Estimates, from a fitted model

By comparison, the ML-estimated fundamental gap of EuNd2ZnO5 is 3.23 eV.
The ML-estimated energy gap of In2NaPSe2, for what it's worth, is 1.84 electron-volts.
For comparison, CaCo1.86As1.98Sb0.02 has an ML-estimated Debye temperature of 271 kelvins.
The ML-estimated bandgap of CaZrO0.59S2.41 is 2.37 eV.
the strontium iron rhenium oxide Sr2FeReO6 (P21/c) — ML-estimated bulk modulus: 160 gigapascals
Ag12Bi4S13 is known to have a room-temperature ML-estimated thermal conductivity of 0.234 W/(m K).
Take the ML-estimated high-frequency permittivity of Ga3InP4 to be 9.8.
ML-estimated unit-cell parameter a (the tin beryllium fluoride SnBeF6 [R-3]): 3.599 Angstrom